Machine-learning estimates, not calculations

* film of FeCo(110) (Pm-3m) on Ru(0001) (P6_3/mmc): ML-estimated r2SCAN+rVV10 work of separation (WoS) 5.29 J/m²
* film of NiS(10-11) (R3m) on Nb(100) (Im-3m): ML-estimated r2SCAN+rVV10 work of separation (WoS) 4.55 J/m²
* film of TbAs(100) (Fm-3m) on CdSe(100) (F-43m): ML-estimated r2SCAN+rVV10 (remark: this method failed a lab check: work of separation) work of separation (WoS) 0.86 J/m²
* Cmcm HfTe5(010) on P63mc PbI2(0001) [4H polytype]: ML-estimated r2SCAN+rVV10 (remark: this method failed a lab check: work of separation) work of separation (WoS) 0.18 J/m²
* film of LaCuOS(001) (P4/nmm) on In4Se3(100) (Pnnm): ML-estimated r2SCAN+rVV10 work of separation (WoS) 1.15 J/m²
* film of VB2(10-11) (P6/mmm) on RbTmS2(0001) (R-3m): ML-estimated r2SCAN+rVV10 (remark: this method failed a lab check: work of separation) work of separation (WoS) 0.39 J/m²
* film of Os(0001) (P6_3/mmc) on ScTe(10-11) (P6_3/mmc): ML-estimated r2SCAN+rVV10 work of separation (WoS) 3.23 J/m²
* film of Ru(0001) (P6_3/mmc) on MoSi2(110) (I4/mmm): ML-estimated r2SCAN+rVV10 work of separation (WoS) 5.1 J/m²
* film of WSi2(001) (I4/mmm) on Ni3Sn4(001) (C2/m): ML-estimated r2SCAN+rVV10 work of separation (WoS) 2.45 J/m²
* film of CoGa(111) (Pm-3m) on MgBr2(0001) (P-3m1): ML-estimated r2SCAN+rVV10 (remark: this method failed a lab check: work of separation) work of separation (WoS) 0.69 J/m²
* film of YNi2(111) (Fd-3m) on ScNiBi(110) (F-43m): ML-estimated r2SCAN+rVV10 (remark: this method failed a lab check: work of separation) work of separation (WoS) 2.57 J/m²
* film of YPt3(110) (Pm-3m) on Pt3Si(10-1) (C2/m): ML-estimated r2SCAN+rVV10 work of separation (WoS) 3.82 J/m²
* film of Na3Sb(0001) (P6_3/mmc) on BaAl2O4(0001) (P6_322): ML-estimated r2SCAN+rVV10 work of separation (WoS) 1.84 J/m²
* film of Cr(100) (Im-3m) on NdGa2(10-12) (P6/mmm): ML-estimated r2SCAN+rVV10 work of separation (WoS) 2.78 J/m²
* Fm-3m Ca(111) on Cmcm Zr3AlN(021): ML-estimated r2SCAN+rVV10 work of separation (WoS) 2 J/m²
* film of Cs2P3(111) (Fmmm) on SnF3(100) (Fm-3m): ML-estimated r2SCAN+rVV10 work of separation (WoS) 0.44 J/m²
* film of Ni2In3(0001) (P-3m1) on MgPd(100) (Pm-3m): ML-estimated r2SCAN+rVV10 work of separation (WoS) 2.83 J/m²
* P6/mmm ZrB2(0001) on Im-3m Ta(110): ML-estimated r2SCAN+rVV10 work of separation (WoS) 6.02 J/m²
* film of TiGe2(111) (Fddd) on Al(111) (Fm-3m): ML-estimated r2SCAN+rVV10 work of separation (WoS) 1.62 J/m²
* film of TaB2(10-11) (P6/mmm) on CoGe2(201) (Cmce): ML-estimated r2SCAN+rVV10 work of separation (WoS) 2.58 J/m²
* film of Mo2N(001) (I4_1/amd) on FeAl3Si2(001) (Pbcn): ML-estimated r2SCAN+rVV10 work of separation (WoS) 3.71 J/m²
* Mg(0001)/SiC(11−20) (4H type) stack: ML-estimated r2SCAN+rVV10 (remark: this method failed its lab check) interfacial cleavage energy 2.21 J/m²
* film of Sc2O2S(0001) (P6_3/mmc) on InN(0001)B (P6_3mc): ML-estimated r2SCAN+rVV10 work of separation (WoS) 1.7 J/m²
* Fm-3m Ca(111) on P4132 Mo3Al2C(110): ML-estimated r2SCAN+rVV10 work of separation (WoS) 2.34 J/m²
* film of Mo3Ga(110) (Pm-3n) on Nb2O5(111) (C2/c): ML-estimated r2SCAN+rVV10 (remark: this method failed a lab check: work of separation) work of separation (WoS) 2.52 J/m²
* film of HfIr3(111) (Pm-3m) on IrSi(010) (Pnma): ML-estimated r2SCAN+rVV10 work of separation (WoS) 4.49 J/m²
* P21/m MoTe2(001) on Cmcm Zr3AlN(001): ML-estimated r2SCAN+rVV10 work of separation (WoS) 1.48 J/m²
* film of NdTe(100) (Fm-3m) on PbS(110) (Fm-3m): ML-estimated r2SCAN+rVV10 (remark: this method failed a lab check: work of separation) work of separation (WoS) 0.77 J/m²
* film of CoPt(001) (P4/mmm) on CaO(100) (Fm-3m): ML-estimated r2SCAN+rVV10 (remark: this method failed a lab check: work of separation) work of separation (WoS) 1.01 J/m²
* film of NbIr(110) (P4/mmm) on BiOF(001) (P4/nmm): ML-estimated r2SCAN+rVV10 (remark: this method failed a lab check: work of separation) work of separation (WoS) 1.2 J/m²
* film of CdSe(100) (F-43m) on SiSe2(010) (Ibam): ML-estimated r2SCAN+rVV10 work of separation (WoS) 0.34 J/m²
* film of Ag2F(01-11) (P-3m1) on CoSi(110) (P2_13): ML-estimated r2SCAN+rVV10 work of separation (WoS) 1.9 J/m²